Calculated results with some random noise added

approximate HSE06 run on polar orthorhombic HfO2, single Si atom replacing Hf paired with Ta substituting for Hf at nearest-neighbour distance (remark: some electrons of Si_Hf–Ta_Hf(-6) may be the host's own; Si_Hf–Ta_Hf(-6) may not be converged; some electrons of Si_Hf–Ta_Hf(-7) may be the host's own; Si_Hf–Ta_Hf(-7) may not be converged; the host may rearrange around Si_Hf–Ta_Hf(-6)) finished: -6/-7 thermodynamic level (from VBM) = 5.91 eV
approximate HSE06 run on HfZrO4 (Pc), nearest-neighbour pair of an interstitial H atom and interstitial H, an ordered alloy finished: thermodynamic +2/0 level above the valence band = 3.8 eV
approximate HSE06 run on beta-Si3N4, Al at a Si site paired with C on the N site finished: complex binding energy for total charge 0 = 0.75 eV
approximate HSE06 run on monoclinic ZrO2 (P21/c), nearest-neighbour pair of substitutional Ga on the Zr site and Mg at a site normally held by Zr (remark: the host may rearrange around Ga_Zr–Mg_Zr(0); the host may rearrange around Ga_Zr(+2); the host may rearrange around Mg_Zr(+2)) finished: complex binding energy with E_F at the host's own trapped hole's level = 0.36 eV
approximate HSE06 run on 4H-SiC, P on Si's site next to interstitial H finished: complex binding energy with E_F at mid-gap = 0.1 eV
approximate HSE06 run on zinc-blende GaP (F-43m), complex of an O_P substitution and oxygen replacing a phosphorus atom finished: binding energy of the -2 complex = 0.21 eV
approximate HSE06 run on silicon, antimony atom occupying a silicon site beside sulfur at a silicon site finished: binding energy (positive if they attract) (between neutral defects) = 0.77 eV
approximate HSE06 run on hexagonal La2O3 (P-3m1), Zr at a site normally held by La and the N-on-O substitution on neighbouring sites (remark: the host may rearrange around N_O–Zr_La(+6); N_O–Zr_La(+6) may not be converged; the host may rearrange around N_O(+5); N_O(+5) may not be converged) finished: complex binding energy for total charge +6 = 0.32 eV
approximate HSE06 run on α-quartz SiO2 (P3221), complex of C in place of one O atom and a C atom occupying an O site (remark: C_O–C_O(-4) may not be converged) finished: energy lowering upon pairing, C_O(-2) + C_O(-2) → C_O–C_O(-4) = -2.74 eV
approximate HSE06 run on rutile SnO2, substitutional Sb on the Sn sublattice next to the Sn vacancy (remark: Sb_Sn–v_Sn can rearrange into a lower defect; v_Sn(-4) may not be converged; v_Sn can rearrange into a lower defect) finished: binding energy associated with Sb_Sn(+1) + v_Sn(-4) → Sb_Sn–v_Sn(-3) = 1.88 eV
approximate HSE06 run on HfSiO4 (I41/amd), first-neighbour pair formed by P on the Si sublattice and substitutional B on the Si site (remark: some electrons of B_Si–P_Si(-4) may be the host's own; B_Si–P_Si(-4) may not be converged; some electrons of P_Si(-5) may be the host's own; P_Si(-5) may not be converged) finished: binding energy (Fermi level at the conduction band's bottom) = -1.38 eV
approximate HSE06 run on wurtzite AlN (P63mc), vacant N site (remark: at or just beyond a band edge in HSE06) finished: transition level above valence band (-2/-3) = 5.21 eV
approximate HSE06 run on beta-Ga2O3, first-neighbour pair formed by the C_O substitutional defect and the H_i defect finished: binding energy for all-neutral constituents = 1.53 eV
approximate HSE06 run on BN (F-43m), interstitial H atom immediately neighbouring one C atom in place of a host B atom finished: binding energy of the pair in charge state +1 = 2.06 eV
approximate HSE06 run on zinc-blende GaAs (F-43m), nearest-neighbor pair of a Ga atom occupying an As site and C at an As site finished: complex binding energy with E_F at the conduction band's bottom = -0.47 eV
approximate HSE06 run on alpha-Al2O3 (R-3c), carbon replacing an oxygen atom finished: (+2/0) level measured from the valence band maximum = 3.13 eV
approximate HSE06 run on zinc-blende CdTe, nearest-neighbor pair of Ga on the Cd site and Ag in place of one Cd atom finished: binding energy for all-neutral constituents = 1.54 eV
approximate HSE06 run on wurtzite ZnO, Sn on the Zn sublattice and Sn at a site normally held by Zn side by side finished: pair binding energy at total charge +2 = 0.39 eV
approximate HSE06 run on bulk 2H-WSe2, Mo_W-O_Se pair finished: Fermi-level-dependent binding energy at the conduction band's bottom = -0.01 eV
approximate HSE06 run on diamond, complex of one C atom in an interstitial position and the H interstitial at nearest-neighbour separation finished: neutral binding energy = 4.53 eV
approximate HSE06 run on rutile TiO2, F_O-Nb_Ti complex (remark: sensitive to the host's soft mode) finished: energy of the +2/+1 transition above the valence band top = 3.07 eV
approximate HSE06 run on SiGe, ordered as zinc blende (the real alloy is random), vacant Si site and Sb at a site normally held by Si side by side (remark: Sb_Si–v_Si(-1) can rearrange into a lower defect; Sb_Si–v_Si(-2) can rearrange into a lower defect; Sb_Si–v_Si can rearrange into a lower defect) finished: transition level above valence band (-1/-2) = 0.98 eV
approximate r2SCAN run on Ge (Fd-3m), interstitial Au atom [+1], diamond-cubic finished: migration enthalpy (in all three dimensions) = 0.17 eV
approximate HSE06 run on wurtzite BeO (P63mc), complex of F replacing an O atom and a H interstitial finished: 0/-2 level relative to the VBM = 8.05 eV
approximate HSE06 run on wurtzite GaN, Cd_Ga-Li_Ga complex (remark: the host may rearrange around Cd_Ga–Li_Ga(0)) finished: binding energy of the neutral pair = 1.03 eV
approximate HSE06 run on bixbyite In2O3, F substituting for O next to Ge in place of one In atom finished: binding energy when E_F lies at the host's own trapped hole's level = -0.13 eV
approximate HSE06 run on bixbyite Y2O3, first-neighbour pair formed by a single Ca atom replacing Y and one F atom in place of a host O atom finished: binding energy in the neutral charge state = 4.64 eV
approximate HSE06 run on crystalline InGaZnO4, with Ga and Zn ordered in rows, first-neighbour pair formed by N substituting for O and an empty O lattice site (remark: the host may rearrange around N_O–v_O(+4); N_O–v_O(+4) may not be converged) finished: charge transition level (+4/+2) below the conduction band minimum = 1.99 eV